Estimates from a network trained on simulations for possibly hypothetical materials (not calculations).

Cd8Se7S (F-43m), Cd migration by the interstitial mechanism, charge: 2, path: the easiest by ML-HSE06 on a learned potential's paths => migration barrier 0.61 eV
InCa3Na3Sb4 (P-1, no. 2) by ML-HSE => electronic permittivity 8.7